Surrogate-model predictions

3C-SiC (space group F-43m), complex of Ag substituting for C and interstitial K by ML-HSE06 → binding energy of the pair in charge state 0 1.18 eV
argutite (GeO2), Cl interstitial beside a F_O substitution by surrogate HSE06 → stabilization energy of the pair in F_O(+1) + Cl_i(-1) → F_O–Cl_i(0) 1.25 eV
β-Si3N4, Mg substituting for Si as a nearest neighbour of the Mn_i defect by ML-HSE06 → pair binding energy at total charge 0 3.2 eV
sapphire (Al2O3), vacancy of O next to interstitial Cr by estimated HSE06 → charge-neutral pair binding energy 1.61 eV